Estimated by a model fitted to DFT

When the As_Si-Na_i associate in alpha-quartz SiO2 (P3_221) is calculated with ML-estimated HSE (remark: shallow levels aren't counted), the E_CBM - E(0/1+) is 4.78 eV.
When C on O's site next to Lu on Hf's site in HfO2 (Pca21) is calculated with ML-HSE (remark: shallow levels aren't counted), the E_CBM - E(0/1+) is 2.91 eV.